ML-r²SCAN+rVV10 gives Cu(111) on top of MgB-terminated MgB2(10−14) (remark: this method failed a lab check) a separation work of 2.57 J m-2.
ML-r2SCAN predicts that the Mo3P/AlAs(110) contact has an interfacial energy of 1.36 J m-2.
ML-r²SCAN+rVV10 predicts that C20H24Ge2O6S2 (P-1, No. 2) has an average electron effective mass of 5.1 m0.
ML-r²SCAN+rVV10 gives TiN(001) on top of Ta3N5(110) (remark: this method failed a lab check) a separation work of 1.36 J m-2.
ML-r2SCAN predicts that Ag5Zn5Ga2 (C2/m, No. 12) has a plasma energy of 7.05 eV.
ML-r2SCAN predicts that the TaPd2/SiGe(110) contact has an interfacial energy of 0.16 J m-2.
ML-r²SCAN+U predicts that Ag2HfMoO6 (P21/c, No. 14) has a bulk modulus B of 168 GPa.
ML-HSE06 predicts that amorphous Si51La35Ti14 oxide (remark: a learned potential made the glass) has a predicted energy gap including band tails of 4.89 eV.
ML-r²SCAN on a learned potential's paths gives vacancy-mediated oxygen self-diffusion in Ge8IrO7 (P-3m1, No. 164) (path: the easiest) a migration barrier of 1.17 eV.
ML-r2SCAN gives V2Co9Ni (P4/mmm, No. 123) an electron-phonon resistivity at 300 K of 26.4 μΩ·cm.
ML-r²SCAN+rVV10 with HSE06 band edges gives the Sb2Te3 monolayer/ZrSiSe interface (remark: this method failed a lab check) an n-type barrier height of 0.33 eV.
ML-r²SCAN+rVV10 predicts that a-Si–Sb–Te–Se (8 at.% Si, 7 at.% Sb, 57 at.% Te and 28 at.% Se) (remark: a learned potential made the glass) has an elastic modulus (E) of 17.3 GPa.